We used a machine-learned model to estimate what the named method would give for every value below; these are not calculations or measurements. Some random noise has been added.

Applied to the complex formed when an interstitial hydrogen atom joins a cluster of three Te substituted next to a vacancy in Ge (remark: all defects neutral), ML-DFT-HSE06 gives the binding energy of the added interstitial as 1.94 eV.
Result for a vacant site bordered by three Ga and one B in substitutional positions in silicon (remark: all defects neutral), ML-DFT-HSE06 level, cumulative binding energy: 4.61 eV.
We report the ML-DFT-HSE06 stepwise interstitial binding energy for one copper atom in an interstitial position added to a cluster of one Ge substituted next to a vacancy in Si (remark: all defects neutral) as 3.96 eV.
Within ML-DFT-HSE06, the binding energy (positive if they attract) (between neutral defects) for Ba on Ge's site next to interstitial C in zinc-blende SiGe (F-43m, an ordered alloy) comes to 1.8 eV.
Going by ML-DFT-HSE06, the binding energy (positive if they attract) (between neutral defects) for the Ba<sub>Ge</sub>-B<sub>i</sub> complex in zinc-blende Si<sub>0.5</sub>Ge<sub>0.5</sub> (F-43m, no. 216, ordered alloy) should be 3.8 eV.
Using ML-DFT-HSE06, we find that the pair binding energy (isolated defects minus complex) for neutral defects for a substitutional Li dopant complexed with a substitutional W dopant in diamond cubic elemental silicon (Fd$\bar{3}$m, #227) is 2.7 eV.
ML-DFT-HSE06 puts the attachment energy (one extra neutral interstitial joining a neutral cluster, positive if bound) for the Pt_i defect held at a vacancy with one Be on neighbouring lattice sites in Si at 4.8 eV.
Question: For a complex of one vacancy and one Se and one Zn on adjoining lattice sites in germanium (Ge), what is the overall cluster binding energy (all species neutral, positive when more stable than the fully separated parts) in ML-DFT-HSE06? Answer: 3.50 eV.
Based on ML-DFT-HSE06, the binding energy (positive if they attract) (between neutral defects) for the Ca_Ge-Ti_Ge complex in diamond-cubic Ge (#227) is estimated at 1.65 eV.
We report the ML-DFT-HSE06 total binding energy for a complex of one vacancy and one Te and three Se on adjoining lattice sites in Ge (germanium) (remark: all defects neutral) as about 8.7 eV.
Within the ML-DFT-HSE06 approximation, the binding energy (positive if they attract) (between neutral defects) for a pair made of Zn at an interstitial site and Sb on a lattice site in diamond cubic Si takes the value about 0.4 eV.
For a system consisting of one hafnium atom in an interstitial position attached to the dopant-decorated vacancy SbV in diamond cubic silicon (#227), the ML-DFT-HSE06 attachment energy (one extra neutral interstitial joining a neutral cluster, positive if bound) is about 3.4 eV.
At the ML-DFT-HSE06 level, the total neutral-cluster binding energy for a vacant site bordered by one As and three P in substitutional positions in diamond-cubic germanium is 6.1 eV.
ML-DFT-HSE06 predicts the complex binding energy (positive = bound) for neutral pair from neutral constituents for the Co-Ag pair (Co<sub>i</sub>–Ag<sub>Ge</sub>) in zinc-blende SiGe (an ordered alloy) to be 2.00 eV.
As for Mn on Ge's site next to interstitial Al in diamond-cubic Ge (Fd-3m), the association energy for neutral defects (positive means attraction) with ML-DFT-HSE06 comes out at 2.29 eV.
